KSrCoCl5 (C2/c)
functional: ML-HSE06
estimated energy gap: 4.98 eV